Estimates for ideal, clean interfaces

Q: What does ML-estimated r2SCAN+rVV10 give for YZn(100) (Pm-3m) with a Ho(0001) (P63/mmc) overlayer?
A: The work per unit area to separate the interface into two free surfaces is 2.72 J/m².

Task: estimate the ML-estimated r2SCAN+rVV10 result for Fm-3m PaAs(100) on Pa-3 PdAs2(110).
Answer: work per unit area to separate the interface into two free surfaces 1.79 J/m²

Task: estimate the ML-estimated r2SCAN+rVV10 result for CdSnAs2(110) (I-42d) with a CsS(011) (Immm) overlayer.
Answer: work per unit area to separate the interface into two free surfaces 0.39 J/m²

Task: estimate the ML-estimated r2SCAN+rVV10 result for R-3 CaSnO3(10-14) on Fm-3m BaO(100).
Answer: work per unit area to separate the interface into two free surfaces 0.85 J/m²

Q: What does ML-estimated r2SCAN+rVV10 give for Nb(110) (Im-3m) with a LaRh(001) (Cmcm) overlayer?
A: The work per unit area to separate the interface into two free surfaces is 2.92 J/m².

Task: estimate the ML-estimated r2SCAN+rVV10 result for P-3m1 Li2CeP2(0001) on Cmc21 Si2N2O(100).
Answer: work per unit area to separate the interface into two free surfaces 1.83 J/m²

Q: What does ML-estimated r2SCAN+rVV10 give for P-6m2 ZrTe(10-10) on Fd-3m LaRh2(100)?
A: The work per unit area to separate the interface into two free surfaces is 1.9 J/m².

Q: What does ML-estimated r2SCAN+rVV10 give for LaPb3(100) (Pm-3m) with a Co2Si(100) (Pnma) overlayer?
A: The work per unit area to separate the interface into two free surfaces is 2.86 J/m².

Task: estimate the ML-estimated r2SCAN+rVV10 result for SnF3(100) (Fm-3m) with a HoAs(100) (Fm-3m) overlayer (remark: this method failed a lab check: work of separation).
Answer: work per unit area to separate the interface into two free surfaces 0.87 J/m²

Q: What does ML-estimated r2SCAN+rVV10 give for LaAlO3(110) (Pm-3m) with an AuZn(110) (Pm-3m) overlayer (remark: this method failed a lab check: work of separation)?
A: The work per unit area to separate the interface into two free surfaces is 1.19 J/m².

Q: What does ML-estimated r2SCAN+rVV10 give for I4/mcm CuAl2(110) on Pm-3m Ti3AlN(100)?
A: The work per unit area to separate the interface into two free surfaces is 2.64 J/m².

Q: What does ML-estimated r2SCAN+rVV10 give for CuAlO2(01-12) (R-3m) with a PbZrO3(001) (Pbam) overlayer?
A: The work per unit area to separate the interface into two free surfaces is 1.82 J/m².

Task: estimate the ML-estimated r2SCAN+rVV10 result for LiPd(0001) (P-6m2) with a HfB2(11-20) (P6/mmm) overlayer.
Answer: work per unit area to separate the interface into two free surfaces 3.82 J/m²

Q: What does ML-estimated r2SCAN+rVV10 give for NbIr(100) (P4/mmm) with a Bi(01-12) (R-3m) overlayer?
A: The work per unit area to separate the interface into two free surfaces is 2.69 J/m².

Q: What does ML-estimated r2SCAN+rVV10 give for CdSnP2(110) (I-42d) with a Ni3S2(10-11) (R32) overlayer (remark: this method failed a lab check: work of separation)?
A: The work per unit area to separate the interface into two free surfaces is 1.09 J/m².

Task: estimate the ML-estimated r2SCAN+rVV10 result for MgBr2(0001) (P-3m1) with a K2SiF6(111) (Fm-3m) overlayer.
Answer: work per unit area to separate the interface into two free surfaces 0.18 J/m²